Machine-learning estimates, not calculations

We ran surrogate r2SCAN+rVV10 on a film of Pnma Cr3C2 (100) on P4/mmm MnPd (001) and found that its work per unit area to separate the interface into two free surfaces is 4.55 J/m².
We ran surrogate r2SCAN+rVV10 on a film of P4/nmm ZrS (001) on P63/mmc WB2 (0001) and found that its work per unit area to separate the interface into two free surfaces is 2.72 J/m².
When a film of P63/mcm Y5Ge3 (10-10) on F-43m NbRuSb (110) is calculated with surrogate r2SCAN+rVV10 (remark: this method failed a lab check: work of separation), the work per unit area to separate the interface into two free surfaces is 2.75 J/m².
We ran surrogate r2SCAN+rVV10 on a film of Pm-3m TbZn (100) on P63mc MoN (10-10) and found that its work per unit area to separate the interface into two free surfaces is 3.72 J/m².
When R32 Ni3S2(10-11) on Fd-3m PrPt2(110) is calculated with surrogate r2SCAN+rVV10, the work per unit area to separate the interface into two free surfaces is 2.14 J/m².
When a film of Pm-3m MgAg (100) on I41/amd ZrSiO4 (110) is calculated with surrogate r2SCAN+rVV10 (remark: this method failed a lab check: work of separation), the work per unit area to separate the interface into two free surfaces is 1.1 J/m².
When P63/mmc Cd(10-11) on I-42d MgSiAs2(100) is calculated with surrogate r2SCAN+rVV10 (remark: this method failed a lab check: work of separation), the work per unit area to separate the interface into two free surfaces is 1.02 J/m².
We ran surrogate r2SCAN+rVV10 on a film of P63/mmc PtSb (10-11) on P4132 Nb3Al2C (110) and found that its work per unit area to separate the interface into two free surfaces is 3.54 J/m².
When a film of P63/mmc Be (10-11) on Fd-3m C (111) is calculated with surrogate r2SCAN+rVV10 (remark: this method failed a lab check: work of separation), the work per unit area to separate the interface into two free surfaces is 4.98 J/m².
When Nb (110) in contact with MgB-ended MgB2 (10−14) (aluminium diboride type) is calculated with surrogate r2SCAN+rVV10 (remark: this method has passed no lab check, and failed one on pairs that react), the reversible work per unit area to separate the interface into two free surfaces is 3.2 J/m².
We ran surrogate r2SCAN+rVV10 on a film of Pnma IrSi (010) on I4/mmm Sr2ZnN2 (110) (remark: this method failed a lab check: work of separation) and found that its work per unit area to separate the interface into two free surfaces is 2.16 J/m².
When a film of P6222 NbSi2 (10-10) on Fddd InOF (011) is calculated with surrogate r2SCAN+rVV10 (remark: this method failed a lab check: work of separation), the work per unit area to separate the interface into two free surfaces is 2.01 J/m².
We ran surrogate r2SCAN+rVV10 on a film of Pmmn Cu3Al (021) on P-3m1 PtTe2 (0001) and found that its work per unit area to separate the interface into two free surfaces is 1.11 J/m².
When a film of P63/mmc Re (0001) on Pm-3m LaPb3 (111) is calculated with surrogate r2SCAN+rVV10, the work per unit area to separate the interface into two free surfaces is 2.5 J/m².
We ran surrogate r2SCAN+rVV10 on a film of P-4m2 AlInP2 (001) [zincblende (100)] on Pmna PdP2O6 (010) and found that its work per unit area to separate the interface into two free surfaces is 0.65 J/m².
When P4/nmm LaOBr(001) on Fm-3m ScN(100) is calculated with surrogate r2SCAN+rVV10, the work per unit area to separate the interface into two free surfaces is 0.32 J/m².
When a film of I4/mmm Sr2ZnN2 (001) on R-3m Ca2PI (10-14) is calculated with surrogate r2SCAN+rVV10, the work per unit area to separate the interface into two free surfaces is 0.63 J/m².
When a film of Pm-3m BaNbO3 (100) on C2/m Sr2Ru3O10 (10-1) is calculated with surrogate r2SCAN+rVV10, the work per unit area to separate the interface into two free surfaces is 3.87 J/m².
We ran surrogate r2SCAN+rVV10 on a film of P63mc MoN (10-10) on Pm-3m RbGeI3 (110) (remark: this method failed a lab check: work of separation) and found that its work per unit area to separate the interface into two free surfaces is 1.02 J/m².
We ran surrogate r2SCAN+rVV10 on Ce(111) on Ti-ended Ti5Si3(0001) (Mn5Si3 structure) (remark: this method has passed no lab check, and failed one on pairs that react) and found that its reversible work per unit area to separate the interface into two free surfaces is 2.65 J/m².
When Ni (111) in contact with K-ended KMgF3 (001) (cubic perovskite type) is calculated with surrogate r2SCAN+rVV10 (remark: this method failed a lab check: a work of adhesion's change between two substrates), the reversible work per unit area to separate the interface into two free surfaces is 0.33 J/m².
When a film of P6/mmm HfB2 (10-11) on Fm-3m LaP (100) is calculated with surrogate r2SCAN+rVV10 (remark: this method failed a lab check: work of separation), the work per unit area to separate the interface into two free surfaces is 1.87 J/m².
When a film of Cmcm NiB (010) on Im-3m W (111) is calculated with surrogate r2SCAN+rVV10, the work per unit area to separate the interface into two free surfaces is 4.12 J/m².
When a film of Im-3m K (100) on P63/mmc Ta2GaC (0001) is calculated with surrogate r2SCAN+rVV10, the work per unit area to separate the interface into two free surfaces is 0.96 J/m².